# ML estimates for real and hypothetical materials (not calculations)

Q: What does ML-DFT (r2SCAN) give for tetragonal LaVO4 (I4_1/a)?
A: The elastic modulus c44 is 47.6 GPa.

Q: What does ML-DFT (r2SCAN) give for Sm3MnGaS7 (P63)?
A: The elastic modulus c44 is 40.3 GPa.

Q: What does ML-DFT (r2SCAN) give for Nb2In3Al3 (I4/mmm)?
A: The elastic modulus c44 is 73.5 GPa.

Q: What does ML-DFT (r2SCAN) give for hexagonal LaAg2Ru9 (P6_3/mmc)?
A: The elastic modulus c44 is 42.9 GPa.

Task: estimate the ML-DFT (r2SCAN) result for tetragonal Zr2NbZn3 (P4/mmm).
Answer: elastic modulus c44 84.1 GPa

Q: What does ML-DFT (r2SCAN) give for tetragonal La11In3Si14SnPd7 (P-4m2)?
A: The elastic modulus c44 is 46.6 GPa.

Task: estimate the ML-DFT (r2SCAN) result for orthorhombic Sr10TiIr4O20 (Fmm2).
Answer: elastic modulus c44 55.4 GPa

Q: What does ML-r2SCAN+U give for rhombohedral Tl2Mo4O13 (R3)?
A: The elastic modulus c44 is 14.5 GPa.

Task: estimate the ML-r2SCAN+rVV10 result for rhombohedral LaScSb2 (R-3m).
Answer: elastic modulus c44 50.3 GPa

Q: What does ML-DFT (r2SCAN) give for tetragonal Li2ZnAt4 (I-42m)?
A: The elastic modulus c44 is 4.4 GPa.

Q: What does ML-DFT (r2SCAN) give for Zr6Ir7Ga16 (Fm-3m)?
A: The elastic modulus c44 is 89.1 GPa.

Q: What does ML-DFT (r2SCAN) give for orthorhombic Ni2Pd (Pmmn)?
A: The elastic modulus c44 is 85.6 GPa.